ML estimates for real and hypothetical materials.

With ML-r2SCAN, we obtain for Rh3AuMg6 [R-3] an elastic modulus c33 of 154 GPa.

Calculations on Ta2WMn3 [P4/mmm] with ML-r2SCAN yield an elastic modulus c33 of 493 GPa.

With ML-r2SCAN, we obtain for hexagonal Hf2IrAl3 [P63/mmc] an elastic modulus c33 of 310 GPa.

With ML-r2SCAN, we obtain for Th2Pd2In [P4/mbm] an elastic modulus c33 of 143 GPa.

Calculations on orthorhombic ordered La4Si0.25Ge0.75AsSe2 [Amm2] with ML-r2SCAN yield an elastic modulus c33 of 110 GPa.

With ML-r2SCAN, we obtain for monoclinic Ni3Pd2Pt3 [C2/m] an elastic modulus c33 of 304 GPa.

With ML-r2SCAN, we obtain for hexagonal yttrium trialuminide [P63/mmc] an elastic modulus c33 of 170 GPa.

Calculations on Sr10Zn2Ga3Au3 [R-3m] with ML-r2SCAN yield an elastic modulus c33 of 47 GPa.

With ML-r2SCAN, we obtain for Sc5Hf3 [Pmn21] an elastic modulus c33 of 134 GPa.

With ML-r2SCAN, we obtain for tetragonal Cu2Sn [P4/nmm] an elastic modulus c33 of 164 GPa.

Calculations on Pd2SiO6 [C2/m] with ML-r2SCAN+rVV10 yield an elastic modulus c33 of 183 GPa.

With ML-r2SCAN, we obtain for monoclinic CoTi3Se6 [P21/c] an elastic modulus c33 of 110 GPa.

With ML-r2SCAN+U and HSE06, we obtain for monoclinic BaGa2F8 [C2] an elastic modulus c33 of 108 GPa.

Calculations on orthorhombic La5Ag2 [Ibam] with ML-r2SCAN yield an elastic modulus c33 of 52 GPa.

Calculations on Ca2MnIn6Ga2Fe [C2/m] with ML-r2SCAN yield an elastic modulus c33 of 91 GPa.

Calculations on orthorhombic La2AlZn2Ga4Ni [Pmm2] with ML-r2SCAN yield an elastic modulus c33 of 135 GPa.

With ML-r2SCAN, we obtain for tetragonal Hf2Zr2BiAs [I4mm] an elastic modulus c33 of 215 GPa.

Calculations on orthorhombic Al4Fe6CoW [Cmm2] with ML-r2SCAN yield an elastic modulus c33 of 253 GPa.

With ML-r2SCAN, we obtain for orthorhombic selenium trioxide [Cmcm] an elastic modulus c33 of 154 GPa.

With ML-r2SCAN+U, we obtain for Cd2Hf3O8 [C2/m] an elastic modulus c33 of 211 GPa.

With ML-r2SCAN+rVV10 and r2SCAN, we obtain for orthorhombic Li2CdSnSe2S2 [Fmm2] an elastic modulus c33 of 51 GPa.

Calculations on tetragonal Sr2MgIr4Si3 [P4mm] with ML-r2SCAN yield an elastic modulus c33 of 108 GPa.

Calculations on monoclinic AgIn6Ga2 [C2/m] with ML-r2SCAN yield an elastic modulus c33 of 57 GPa.

With ML-r2SCAN+U and HSE06, we obtain for MoMg2Co3O8 [R3m] an elastic modulus c33 of 285 GPa.